Estimates, from a fitted model

# ML-estimated linear thermal expansion coefficient [×10⁻⁶ K⁻¹]; ML-estimated Debye temperature [K]; ML-estimated volume per atom [Å³]
LaF₂ | 15.6, 312, 16.8
Al₂Si₆Hg₃O₁₈ | 2.7, 436, 13.3
V₂TeO₆ | 11.4, 405, 12.1
KLaSb₂ | 20.3, 194, 35
CaSbO₃ (P2₁/c, No. 14) | 10.8, 463, 13.2
Ca₄.₆₇Nd₀.₃₃P₃O₁₂F (P6₃/m, No. 176) | 12.6, 541, 12.5
Eu2Ir2Se2W2S9 | 9.6, 212, 21
SePtO₄ | 13.9, 254, 13.3
Ga6Ni | 17.3, 323, 16.4
Ti₀.₉₇Zr₀.₀₃C | 8.1, 916, 10.7
S₃Sb | 18.7, 209, 24
La₀.₉₇Ca₀.₀₃Mg₂Ni | 16.8, 231, 23
MgAg₀.₈₉₃K₀.₀₅₇Sb | 20.6, 223, 24
Ti₃Si₀.₇Ge₀.₃C₂ | 9.2, 753, 12.1
Sr₄NaSb₂.₉Nb₀.₁O₁₂ | 11.6, 451, 13.1
CoGe₂ | 14.5, 397, 14.4
Ba2(CCs2)F2 | 21.1, 147, 31
Ca₄Fe₂O₁₅W₃ | 10.5, 408, 12.1
CsIr3ClO9 | 14.6, 260, 15.5
CoAl₂Ba₂Te₂O₁₂ (R3̄, No. 148) | 10.4, 408, 12.9
Al₃K₅F₁₄ | 26.7, 352, 14.7
Sr₀.₉₇Eu₀.₀₃Mg₂P₂ (P3̄m1, No. 164) | 12.2, 411, 23
Fe₂Rh₁₀Ho | 9.4, 368, 14.5
BaOYb₃ | 19.6, 180, 30
C0.5Nb0.5Sb | 9.0, 324, 18.9
P-62m TbInB | 10.6, 313, 18.8
Tb2Zr2Se7 | 12.1, 246, 24
Cr₀.₇₅Ni₂.₂₅C | 11.0, 428, 9.9
Sn₃Cd | 20.9, 158, 26
Cu₂HgSe₈Si₂Sn | 9.6, 206, 24
Mg₂B₂Ir₅Pd | 9.5, 320, 13.0
LiKO (P4/nmm, No. 129) | 26.5, 409, 14.8